{"formula": "junction between GaAs and AlₓGa₁₋ₓAs (x = 0.4375) on Ge(001)", "xc": "ML-HSE06 + spin-orbit coupling", "remark": "this method failed a lab check", "VBO (GaAs − Al₀.₄₃₇₅Ga₀.₅₆₂₅As) [eV]": 0.25}
{"formula": "Ba6HfO8", "sg": "Fm-3m", "case": "(100) surface", "xc": "an ML model of the study of adsorption in HSE06+D4 (starting from r²SCAN's structures)", "energy of adsorption of H₂O from the D4-corrected HSE06 hybrid functional [eV]": -1.00}
{"formula": "ScPtBe", "sg": "Cmmm", "xc": "ML-DFT-r2SCAN", "estimated VBM–CBM gap [eV]": 0.00}
{"formula": "a-Se-Si-Ge (28 at.% Si and 21 at.% Ge, balance Se)", "xc": "ML-r²SCAN with HSE06's shift", "remark": "a learned potential made the glass; this method failed a lab check", "estimated Tauc gap [eV]": 1.46}